These calculated values have been blurred a little, so none is exact

compound, symmetry, case, functional, remark, result
wurtzite AlN, "P6_3mc, No. 186", titanium on the aluminum site next to zirconium on the aluminum site, approximate HSE06, -, transition level above valence band (0/-1) 4.93 eV
Hf1 O4 Zr1, "Pc, No. 7", "gallium on the hafnium site next to gallium on the hafnium site, ordered arrangement of the alloy atoms", approximate HSE06, the host may rearrange around Ga_Hf–Ga_Hf(0), transition level above valence band (0/-2) 1.76 eV
HfO2, Pca21, Al on Hf's site next to interstitial H, approximate HSE06, -, transition level above valence band (+1/0) 1.08 eV
wurtzite ZnO, -, copper on the zinc site next to a missing zinc atom, approximate HSE06, -, transition level above valence band (0/-1) 0.66 eV